A fitted model's guesses (not simulated directly)

formula & symmetry & functional & width of the hyperbolic region [eV] \\
\hline
SrGaAs & C2/m & ML-r2SCAN+rVV10 & 0.00 \\